ML estimates for real and hypothetical materials:

We ran ML-r2SCAN on Na9Li3Te4O2 [Cm] and found that its hole mass is 1.40 m₀. When Cs1 F18 K5 Mg6 [Cmcm, No. 63] is calculated with ML-r2SCAN+rVV10, the hole mass is 10.9 m₀. When As1 H1 Mg1 [Pmc21, No. 26] is calculated with ML-r2SCAN, the hole mass is 0.59 m₀. We ran ML-r2SCAN on C1 Cl1 I1 N2 Sr2 [P213, No. 198] and found that its hole mass is 7.1 m₀. When F14 Rh1 Ta1 Zn3 [C2, No. 5] is calculated with ML-r2SCAN, the hole mass is 17.6 m₀. We ran ML-r2SCAN+rVV10 on Cr1 K2 Sb1 Te4 [P2/m, No. 10] and found that its hole mass is 0.79 m₀. We ran ML-r2SCAN+rVV10 on (C4H6O4)(CH4N2Te)2 [P-1, No. 2] and found that its hole mass is 2.80 m₀. When Cd1 P2 Sr2 [Cmc21, No. 36] is calculated with ML-r2SCAN+rVV10, without spin-orbit coupling, averaged at 300 K, over all directions, the avg. m_h* is 0.56 m₀.